| crystal | space group | functional | room-temperature resistivity [μΩ-cm] |
|---|---|---|---|
| SnTiHfC | #53 | ML-PBEsol | 17.9 |
| GaZr2C | #194 | ML-r²SCAN | 23.6 |
| Sc9Rh25Au6 | Cmmm | ML-r²SCAN | 29.2 |
| Cu12Ge10RhF2 | #191 | ML-PBEsol | 28.7 |
| Ag2GaTe3 | Cc | ML-r²SCAN | 74 |
| ZnZr4Hf3N5 | #87 | ML-r²SCAN | 44.1 |
| Pr3CoC4 | C2/m | ML-r²SCAN | 72 |
| HfLa2P3 | #71 | ML-r²SCAN | 26.5 |
| Co28GaAl21Ta7 | #87 | ML-PBEsol | 23.2 |
| Co5Si | Cmmm | ML-PBEsol | 13.3 |
| Co21Al2Mg2B8 | #97 | ML-PBEsol | 54 |
| Zn9Nb9RbN4 | #227 | ML-PBEsol | 113 |
| Sc7GeO4 | #160 | ML-r²SCAN | 137 |
| Ga2Pd9Mg | #187 | ML-r²SCAN | 24.1 |
| Pb4Tl6Y2Pr3 | #191 | ML-r²SCAN | 57 |
| ScTa2 | #180 | ML-r²SCAN | 91 |
| ZrP | I41md | ML-r²SCAN | 28.0 |
| GaTi2Zn | Cmcm | ML-r²SCAN | 47 |
| V2B2C | #194 | ML-r²SCAN | 14.6 |
| Ni3Mo4 | #191 | ML-PBEsol | 25.9 |
| In3Mg7Si | #187 | ML-r²SCAN | 21.0 |
| InPt6La2B | #166 | ML-r²SCAN | 33.2 |
| elemental tin (Sn) | #141 | ML-PBEsol + spin-orbit coupling | 9.9 |
| Rh2PdFe9 | #166 | ML-PBEsol | 7.7 |